Estimates, from a fitted model

# ML-estimated band gap [electron volts]; ML-estimated shear modulus G [GPa]; ML-estimated Young modulus [GPa]; ML-estimated ΔH_f [eV/atom]
Ga2PtSe4 | 1.45 22 55 -0.65
SnAlRbS4 | 3.00 11 27.4 -1.11
Sr0.74Ba0.26Er2O4 | 5.29 69 169 -3.68
Cs9Bi13S24 | 1.31 14 35.1 -0.72
EuH2C1.84Sm0.16O6 | 3.44 25 65 -1.97
Ca0.8Pb0.2Te0.6Se0.35S0.05 | 1.75 26 64 -1.61
Cu4La4Rb2Se9 | 1.72 23 59 -1.53
Ag4HgSi2S7 | 2.22 16 43.0 -0.45